# ML estimates for materials that may not exist (not first-principles results)

According to ML-DFT (r2SCAN), BaCaZn2O2Te2 in P3m1, No. 156 has an E_bind of the hole polaron of 59 meV.
At the ML-r2SCAN+rVV10 and r2SCAN level, TlLaSiS4 in P21 shows an E_bind of the hole polaron of 75 meV.
According to ML-DFT (r2SCAN), NaScS2 in C2/c, No. 15 has an E_bind of the hole polaron of 86 meV.
At the ML-r2SCAN+rVV10 and r2SCAN level, AgGaI4 in P1, No. 1 shows an E_bind of the hole polaron of 36 meV.